Estimated by a model fitted to DFT

## c-In2O3, Ta_In-W_In pair
ML-HSE06 results
binding energy of the pair in charge state +3: -0.84 eV

## zinc-blende GaAs, N_As-Cl_i pair
ML-estimated HSE06 results
binding energy with pair and constituents neutral: 0.72 eV

## monoclinic ZrO2, P on the Zr sublattice directly beside the O vacancy
ML-HSE06 results
association energy for P_Zr(-1) + v_O(0) → P_Zr–v_O(-1): 1.11 eV

## diamond (C), complex of a vanadium interstitial and a substitutional Mg impurity
ML-HSE06 results
pairing energy (EF at the CBM, energy released on pairing): 2.11 eV